Properties predicted by machine learning for materials that may not exist:

| compound | symmetry | method | ion-clamped dielectric constant |
|---|---|---|---|
| LaYTa2Be4N8 | I-42m | ML-r²SCAN | 6.47 |